Machine-learning estimates, not calculations

compound  method  work of separation [J/m²]
tetragonal BaTiO<sub>3</sub>(100)/Ge<sub>2</sub>ON<sub>2</sub>(110) interface  estimated r2SCAN+rVV10  1.41